{"compound": "cesium silver holmium chloride (Cs2AgHoCl6)", "space_group": "Fm-3m", "method": "ML-r²SCAN+rVV10", "remark": "without LO-TO splitting", "highest zone-center phonon [cm-1]": 295}
{"compound": "copper mercury tin selenide (Cu2HgSnSe4)", "space_group": "I-42m", "method": "ML-DFT-r2SCAN", "remark": "without LO-TO splitting", "highest zone-center phonon [cm-1]": 224}
{"compound": "Li3VO4·8H2O", "space_group": "P1", "method": "ML-DFT-r2SCAN", "remark": "without LO-TO splitting", "highest zone-center phonon [cm-1]": 3613}
{"compound": "calcium tungsten oxide (Ca2WO5)", "space_group": "C2/m", "method": "ML-DFT-r2SCAN", "remark": "without LO-TO splitting", "highest zone-center phonon [cm-1]": 942}
{"compound": "scandium zinc boride (Sc2ZnB2)", "space_group": "Cmmm", "method": "ML-DFT-r2SCAN", "remark": "without LO-TO splitting", "highest zone-center phonon [cm-1]": 736}
{"compound": "zirconium oxide (ZrO4)", "space_group": "P21/c", "method": "ML-r²SCAN+rVV10", "remark": "without LO-TO splitting", "highest zone-center phonon [cm-1]": 1259}
{"compound": "scandium tantalum oxide (ScTaO4)", "space_group": "Cmc21", "method": "ML-DFT-r2SCAN", "remark": "without LO-TO splitting", "highest zone-center phonon [cm-1]": 851}
{"compound": "Ca2Pd3Sb", "space_group": "R-3m", "method": "ML-DFT-r2SCAN", "remark": "without LO-TO splitting", "highest zone-center phonon [cm-1]": 215}
{"compound": "Th7Be4S3N10", "space_group": "C2/c", "method": "ML-DFT-r2SCAN", "remark": "without LO-TO splitting", "highest zone-center phonon [cm-1]": 842}
{"compound": "CsLi2(OH)3", "space_group": "P21/m", "method": "ML-DFT-r2SCAN", "remark": "without LO-TO splitting", "highest zone-center phonon [cm-1]": 3775}
{"compound": "lead lanthanum hafnium oxide (PbLa6HfO12)", "space_group": "R-3", "method": "ML-r²SCAN+rVV10", "remark": "without LO-TO splitting", "highest zone-center phonon [cm-1]": 593}
{"compound": "Mg2VSbO6", "space_group": "R3", "method": "ML-DFT-HSE06", "remark": "without LO-TO splitting", "highest zone-center phonon [cm-1]": 720}
{"compound": "beta-NaFeO2-type LiInSe2", "method": "ML-r²SCAN+rVV10", "remark": "without LO-TO splitting", "highest zone-center phonon [cm-1]": 354}
{"compound": "Ba2Zn3Se5", "space_group": "Cm", "method": "ML-r²SCAN+rVV10", "remark": "without LO-TO splitting", "highest zone-center phonon [cm-1]": 249}
{"compound": "lanthanum scandium tungsten nitride (La3ScW2N8)", "space_group": "P-1", "method": "ML-r²SCANh", "remark": "without LO-TO splitting", "highest zone-center phonon [cm-1]": 952}
{"compound": "Re2Bi3I3O10", "space_group": "R32", "method": "ML-DFT-r2SCAN", "remark": "without LO-TO splitting", "highest zone-center phonon [cm-1]": 908}